# Surrogate-model predictions for materials that may not exist (not simulated directly)

Formula & Symmetry & Case & Theory & Remark & Result \\
\hline
Cd$_{0.375}$Zn$_{0.625}$Se/Ge$_{0.25}$Si$_{0.75}$ heterostructure on Ge(110) & - & - & ML-HSE06+SOC & this method failed a lab check & hole barrier from the first layer into the second -0.87 eV \\
amorphous La$_{0.4}$Ta$_{0.35}$Hf$_{0.13}$Si$_{0.12}$O$_{1.975}$ & - & - & ML-DFT (r2SCAN) & a learned potential made the glass & static dielectric constant 18.8 \\
Ba3 Cd3 Pd1 & Imm2 & (010) slab & ML-DFT (r2SCAN) & - & surface energy 0.38 J/m² \\
Ac1 Na1 O8 W2 & P$\bar{1}$ & - & ML-r²SCAN+rVV10 & - & bulk modulus 76 GPa \\
C$_{2}$H$_{8}$RaN$_{4}$O$_{8}$Re$_{2}$S$_{2}$ & P2$_{1}$/c & - & ML-r²SCAN+rVV10 & - & estimated band gap 3.09 eV \\
K-doped Ti at 800 K & - & - & ML-DFT (r2SCAN) & - & free energy of segregation to grain boundaries -0.49 eV \\
Si (110) with a W$_{5}$Si$_{3}$ overlayer, with segregated Sr & - & - & ML-r²SCAN with HSE06 band edges & this method failed a lab check & electron barrier 0.35 eV \\
Hf2N2O & Pnma & - & ML-r²SCAN+rVV10 & - & shear modulus 110 GPa \\
C3 Sc3 Y1 & R3c & (11$\bar{2}$0) slab & ML-DFT (r2SCAN) & - & ionization energy 2.98 eV \\
Al4 Mg6 Sb2 Te3 U3 & C2/m & (131) slab & ML-r²SCAN+rVV10 & - & work function 3.70 eV \\
Ir1 Mn2 Pd1 & I4/mmm & - & ML-DFT (r2SCAN) & - & formation energy -0.42 eV per atom \\
B1 Co1 S2 & I$\bar{4}$2d & B–Co antisite pair, charge: 0 & ML-DFT (r2SCAN) & - & energy to exchange two nearby atoms 2.48 eV \\
La3Ce3ThScO14 & P21 & interstitial O & ML-r²SCAN with HSE06 band edges & further charges may be stable & transition level above valence band (+1/0) 0.86 eV \\
Ag2 F6 Pa1 & P42$_{1}$2 & - & ML-DFT (r2SCAN) & - & electron effective mass 1.37 electron masses \\
Al1 B4 Gd1 & Pbam & (211) slab & an ML model of the study of adsorption in HSE06+D4 (starting from r²SCAN+rVV10's structures) & - & adsorption energy of CO by HSE06+D4 -2.00 eV \\
Pd$_{7}$Se$_{4}$ (100)/LuTaO$_{4}$ (010) contact & - & - & ML-r²SCAN+rVV10 with HSE06 band edges & this method failed a lab check & electron barrier 1.63 eV \\
Au6 In3 Lu2 O12 Y1 & P$\bar{3}$1m & - & ML-r²SCANh & - & estimated band gap 1.91 eV \\
Ba2 La1 O3 Pa1 S3 & Fm$\bar{3}$m & - & ML-DFT (r2SCAN) & - & static dielectric constant 19.8 \\
As2 Ba6 Cl3 P1 & C2/m & - & ML-hybrid DFT (HSE06) & - & estimated band gap 1.71 eV \\
La2 O4 & C2/m & Pr-on-La substitution & an ML model of the study of a defect (r²SCAN, against HSE06's band edges, with one trapped carrier's self-interaction removed) & further charges may be stable & defect's formation energy in mid-gap, under the growth that favours it -0.16 eV \\
Pd5TlSb & P4/mmm & - & ML-DFT (r2SCAN) & - & formation energy -0.37 eV per atom \\
B5 Ca1 K3 O10 & P$\bar{1}$ & - & ML-DFT (r2SCAN) & - & electron effective mass 0.59 electron masses \\
In$_{0.0625}$Al$_{0.25}$Ga$_{0.6875}$N/Al$_{0.8125}$In$_{0.1875}$N heterostructure on GaN(0001) & - & - & ML-HSE06+SOC & this method failed a lab check & electron barrier from the first layer into the second 0.22 eV \\
Fe1 Pt6 Ta1 & P4/mmm & - & ML-r²SCAN, quasi-harmonic to first order & - & mean linear thermal expansion at 300 K by r2SCAN 8.7 10⁻⁶/K \\
Fe$_{3}$Al/Al$_{2}$O$_{3}$ & - & - & ML-DFT (r2SCAN) & a learned potential made the glass & unrelaxed work of separation 1.83 J/m² \\
Ge1 Hf3 O8 & P$\bar{4}$3m & H interstitial defect & an ML model of the study of a defect (r²SCAN, against HSE06's band edges) & further charges may be stable & defect's formation energy in mid-gap, under the growth that favours it 1.41 eV \\
Al2 In4 Se9 & P2$_{1}$/m & - & an ML model of a calculation of effective masses (r²SCAN on HSE06+D3's structure, without spin-orbit coupling) & - & mean hole mass 1.65 mₑ \\
Cs1 S3 Sc1 Zn1 & Pnma & - & ML-r²SCAN+rVV10 & without LO-TO splitting & highest zone-center phonon 372 cm⁻¹ \\
GaN (10$\bar{1}$0) with a Cr$_{3}$Ga overlayer & - & - & ML-DFT (r2SCAN) & - & interface energy 2.34 J/m² \\
La9Ti2Al15Au2S40 & Cm & at 300 K & ML-r²SCAN+rVV10 & - & isotopically pure lattice thermal conductivity 1.05 W/(m K) \\
Mg1 Si1 Sr1 & P6$_{3}$/mmc & (10$\bar{1}$3) slab & ML-DFT (r2SCAN) & - & ionization energy 2.77 eV \\
BaMoO$_{3}$ (110) deposited on hexagonal BN (0001) & - & - & ML-r²SCAN+rVV10 & this method failed a lab check & work of separation 0.37 J/m² \\